Task: estimate the ML-r²SCAN result for RbBaH₃ (P6₃/mmc).
Answer: conduction-band Fröhlich electron–phonon coupling constant 1.97

Task: estimate the ML-r²SCAN result for Cd₂SnSiP₄ (I4̄).
Answer: conduction-band Fröhlich electron–phonon coupling constant 0.160